Surrogate-model predictions

Pd4S(100)/c-BN(110) interface by ML-r2SCAN+rVV10 (remark: this method failed a lab check: work of separation) => work per unit area to separate the interface into two free surfaces 1.55 J m-2
VTc(111)/YMg(110) interface by ML-r2SCAN+rVV10 => work per unit area to separate the interface into two free surfaces 3.3 J m-2
SrS(100)/LaCuO2(01-12) interface by ML-r2SCAN+rVV10 => work per unit area to separate the interface into two free surfaces 0.64 J m-2
Fm-3m ScS(100) on F-43m AlSb(110) by ML-r2SCAN+rVV10 (remark: this method failed a lab check: work of separation) => work per unit area to separate the interface into two free surfaces 0.57 J m-2
MgO(100)/InSb(100) interface by ML-r2SCAN+rVV10 => work per unit area to separate the interface into two free surfaces 0.42 J m-2
K2PtCl6(111)/Rb2PtCl6(111) interface by ML-r2SCAN+rVV10 => work per unit area to separate the interface into two free surfaces 0.34 J m-2
VRh3(110)/Cu2SiSe3(010) interface by ML-r2SCAN+rVV10 (remark: this method failed a lab check: work of separation) => work per unit area to separate the interface into two free surfaces 3.44 J m-2
SrO2(001)/KTaO3(100) interface by ML-r2SCAN+rVV10 => work per unit area to separate the interface into two free surfaces 0.37 J m-2
Fm-3m Mg2Sn(111) on P-421m BaS3(101) by ML-r2SCAN+rVV10 => work per unit area to separate the interface into two free surfaces 0.77 J m-2
Cr2AlC(0001)/TaB(001) interface by ML-r2SCAN+rVV10 => work per unit area to separate the interface into two free surfaces 4.96 J m-2
TiC(100)/Cu2CdSnTe4(101) interface by ML-r2SCAN+rVV10 (remark: this method failed a lab check: work of separation) => work per unit area to separate the interface into two free surfaces 0.91 J m-2
Sr(001) on a Pt-terminated PtCoO2(0001) (delafossite structure) substrate by ML-r2SCAN+rVV10 (remark: this method has passed no lab check, and failed one on pairs that react) => reversible work per unit area to separate the interface into two free surfaces 3.33 J m-2
TiSi2(001) [Cmcm]/Ti9Se2(010) interface by ML-r2SCAN+rVV10 => work per unit area to separate the interface into two free surfaces 2.7 J m-2
YRh2(110)/Al(111) interface by ML-r2SCAN+rVV10 => work per unit area to separate the interface into two free surfaces 3.82 J m-2
GeS(001)/YN(100) interface by ML-r2SCAN+rVV10 => work per unit area to separate the interface into two free surfaces 0.59 J m-2
Fm-3m Pd(111) on R-3c GaF3(0001) by ML-r2SCAN+rVV10 (remark: this method failed a lab check: work of separation) => work per unit area to separate the interface into two free surfaces 1.35 J m-2